Estimated by a model fitted to DFT

ML-HSE06 hybrid DFT run on alpha-quartz silicon(IV) oxide in P3₂21, trigonal, Ga(Si)-Nb(Si) associate (remark: shallow levels aren't counted) finished: transition level above valence band (+1/0) = 0.59 eV
ML-predicted HSE06 hybrid DFT run on 4H-SiC in P63mc, Se on C's site next to interstitial Cr (remark: shallow levels aren't counted) finished: transition level above valence band (+4/+3) = 0.22 eV
ML-predicted HSE06 hybrid DFT run on theta-aluminum(III) oxide in C2/m, monoclinic, Na(Al)-Sb(Al) associate (remark: shallow levels aren't counted) finished: transition level above valence band (0/-2) = 4.71 eV
ML-estimated HSE06 hybrid DFT run on polar orthorhombic hafnium(IV) oxide in Pca2₁, orthorhombic, Al(Hf)-Cuᵢ associate (remark: shallow levels aren't counted) finished: transition level above valence band (+3/+2) = 0.43 eV
estimated HSE06 hybrid DFT run on m-zirconium(IV) oxide, Cl(O)-W(Zr) associate (remark: shallow levels aren't counted) finished: transition level above valence band (-2/-3) = 5.17 eV
estimated HSE06 hybrid DFT run on wurtzite AlN in P63mc, La on Al's site next to Sc on Al's site (remark: shallow levels aren't counted) finished: transition level above valence band (+1/0) = 0.58 eV
ML-predicted HSE06 hybrid DFT run on diamond cubic Si in Fd-3m, Bi on Si's site next to Pd on Si's site (remark: shallow levels aren't counted) finished: transition level above valence band (+1/0) = 0.5 eV